Estimates from a network trained on simulations for materials that may not exist (not simulated directly)

At the ML-r2SCAN+rVV10 level, CuBr2 (space group P4/n) shows an effective electron mass in the c direction of 8.6 m0.

At the ML-r2SCAN+rVV10 level, Rb2Na2CaSb2 (space group R-3m) shows an effective electron mass in the c direction of 0.215 m0.

According to ML-r²SCAN, ordered LiI0.25Br0.75 (space group Pmn2_1) has an effective electron mass in the c direction of 0.37 m0.

At the ML-r²SCAN level, K3TbGe2O7 (space group P4/mbm) shows an effective electron mass in the c direction of 0.47 m0.

According to ML-r2SCAN+U, PCr2RhO6 (space group R3) has an effective electron mass in the c direction of 2.48 m0.

According to ML-r2SCAN+U, Cs2CaSiO4 (space group Cmc2_1) has an effective electron mass in the c direction of 0.46 m0.

According to ML-r2SCAN+rVV10, Ba2Pb(TeO3)3 (space group P3) has an effective electron mass in the c direction of 1.38 m0.

At the ML-r2SCAN+rVV10 level, FrH2SeI (space group C222) shows an effective electron mass in the c direction of 0.37 m0.